BeSiSb2 (#33), (320) slab by ML-RPBE → E_ads of CO (RPBE) -0.70 eV
KTa0.75Nb0.25O3/YInO3 interface, coherently strained to (001)-oriented PbSnO3 by an ML model of a dielectric-dependent hybrid + SOC (remark: this method failed a lab check) → valence-band offset (KTa0.75Nb0.25O3 minus YInO3) 0.07 eV
Zr3SiO8 (#3) by ML-r²SCAN → ε∞ (r2SCAN) 4.57
Cs2TeS3 (#147), (2-1-12) slab by ML-r²SCAN+rVV10 → γ_surf 0.23 J/m^2
two-layer CuVP2S6 by ML-r²SCAN+rVV10 (remark: this method failed a lab check) → interfacial work of separation 0.261 J/m^2
Rb2UO4 (I4/mmm) by ML-HSE06 → predicted Eg 3.83 eV
Na2Cu2NpS4 (#12), (201) slab by ML-r²SCAN+rVV10 → IP 4.21 eV
InTa3O6 (#189) by ML-r²SCAN+rVV10 → bulk modulus 87 GPa
a-Ge16As40Sb21Se23 (at.%) by ML-r²SCAN with HSE06's shift (remark: a learned potential made the glass; this method failed a lab check) → predicted Tauc bandgap Eg 0.62 eV
La3Si2 (#127), La hopping between interstitial positions, path: the easiest by ML-r²SCAN on a learned potential's paths → Em 0.19 eV
Na2LiNbO4 (#15) by ML-HSE06 → ΔHf -2.35 eV/atom
trigonal SrGeTeO6 (11-22) with a cubic LaSn3 (111) overlayer by ML-r²SCAN+rVV10 (remark: this method failed a lab check) → separation work 1.62 J/m^2
Cs3Sm5P2S2O6 (#194) by ML-r²SCAN+rVV10 → mh* 1.47 m₀
CsLiGa2Se2O2 (Pna21) by ML-DD-RSH-CAM with spin-orbit coupling → predicted Eg 4.92 eV
Sr2AlSbO6 (I4/m) by ML-r²SCAN → predicted Eg 3.21 eV
CaLaScO4 (#158) by ML-r²SCAN and r²SCAN+rVV10 → static relative permittivity 26.7